{"compound": "Y2GaPb5", "space_group": "Pc", "method": "ML-r2SCAN meta-GGA", "E_coh [eV atom⁻¹]": 3.45}
{"compound": "monoclinic Ca₄CdIn₂Ga₄O₂₄P₄", "space_group": "C2/m", "method": "ML-r2SCAN+rVV10", "E_coh [eV atom⁻¹]": 5.38}
{"compound": "orthorhombic GaLa₂Te", "space_group": "Cmcm", "method": "ML-r2SCAN meta-GGA", "E_coh [eV atom⁻¹]": 4.51}
{"compound": "Hf4GaSnC2", "space_group": "P-6m2", "method": "ML-r2SCAN meta-GGA", "E_coh [eV atom⁻¹]": 6.73}
{"compound": "triclinic Ga₂Zn₂ScS₃O₂", "space_group": "P1", "method": "ML-r2SCAN+rVV10", "E_coh [eV atom⁻¹]": 4.33}
{"compound": "monoclinic CrMnO₄H₂", "space_group": "C2/m", "method": "ML-r2SCAN+rVV10", "E_coh [eV atom⁻¹]": 4.75}
{"compound": "monoclinic GaBiBeS₄", "space_group": "P2₁/m", "method": "ML-r2SCAN+rVV10", "E_coh [eV atom⁻¹]": 3.85}
{"compound": "monoclinic Cs₂Zn₂CTa₂O₁₀", "space_group": "P2₁/c", "method": "ML-r2SCAN meta-GGA", "E_coh [eV atom⁻¹]": 5.65}
{"compound": "SrCa2SO6", "space_group": "P-42m", "method": "ML-r2SCAN meta-GGA", "E_coh [eV atom⁻¹]": 5.18}
{"compound": "orthorhombic In₂MgBaGe", "space_group": "Imm2", "method": "ML-r2SCAN meta-GGA", "E_coh [eV atom⁻¹]": 2.97}
{"compound": "tetragonal RbLi₅Te₃", "space_group": "I4/mmm", "method": "ML-r2SCAN meta-GGA", "E_coh [eV atom⁻¹]": 2.92}
{"compound": "cubic Cu₆₃Mo", "space_group": "Fm3̄m", "method": "ML-r2SCAN meta-GGA", "E_coh [eV atom⁻¹]": 3.91}
{"compound": "tetragonal Rh₄Ru₂FeAl₁₅Mn₇", "space_group": "P4mm", "method": "ML-r2SCAN meta-GGA", "E_coh [eV atom⁻¹]": 4.58}
{"compound": "monoclinic Sc₂Pt₃Sb₂", "space_group": "P2₁/c", "method": "ML-r2SCAN meta-GGA", "E_coh [eV atom⁻¹]": 5.38}
{"compound": "tetragonal Hg₂Cu₂Cr", "space_group": "I4/mmm", "method": "ML-r2SCAN meta-GGA", "E_coh [eV atom⁻¹]": 2.33}
{"compound": "orthorhombic Al₂Ta₂GeSi", "space_group": "Amm2", "method": "ML-r2SCAN meta-GGA", "E_coh [eV atom⁻¹]": 5.59}